Approximate values from a learned model for possibly hypothetical materials.

Formula & Symmetry & Case & Method & Remark & Result \\
\hline
platinum containing dissolved bismuth at 550 kelvin & - & - & ML-DFT-r2SCAN & - & grain boundary segregation free energy -0.7 eV \\
Mg3ZnS4 & #215 & Pt-for-S substitution, at the chemical potential limit most favorable to the defect & ML-r2SCAN with HSE06 band edges & further charges may be stable & defect formation energy with EF halfway between the VBM and CBM 3.2 eV \\
Li2ZnGeTe4 & #121 & - & ML-r2SCAN+rVV10, with HSE06's ε∞ & - & static k value 10 \\
Mo6MnBi2 & #189 & - & ML-DFT-r2SCAN & - & heat of formation 0.3 eV per atom \\
Ni2HfSn & Fm-3m & (211) surface & ML-DFT-r2SCAN & - & work function Φ 4.1 eV \\
ZnF2·2H2O & Pna21 & - & ML-DFT-r2SCAN & - & heat of formation -1.6 eV per atom \\
C12H22I6O10 & #2 & - & ML-r2SCAN+rVV10 & - & modulus of rigidity 6 GPa \\
La8AlFe3O18 & #115 & neutral Al vacancy, Al-rich conditions & ML-DFT-r2SCAN & - & E_f 9.9 eV \\
junction between In0.8125Ga0.1875As and Al0.5625Ga0.4375Sb, coherently strained to (001)-oriented GaSb & - & - & ML-HSE06 + spin-orbit coupling & this method failed a lab check & VBO (In0.8125Ga0.1875As − Al0.5625Ga0.4375Sb) -0.3 eV \\
junction between BaHf0.25Sn0.75O3 and La0.5Bi0.5Al0.25Sc0.75O3, coherently strained to (001)-oriented LaScO3 & - & - & an ML model of a dielectric-dependent hybrid + spin-orbit coupling & this method failed a lab check & CBO (La0.5Bi0.5Al0.25Sc0.75O3 − BaHf0.25Sn0.75O3) 0.4 eV \\
VCoSi/3C-SiC(100) & - & - & ML-r2SCAN with HSE06 band edges & this method failed a lab check & n-type Schottky barrier height 0.4 eV \\
K2MgNiF6 & #225 & (110) facet & ML-r2SCAN+U & - & γ_surf 0.8 J m-2 \\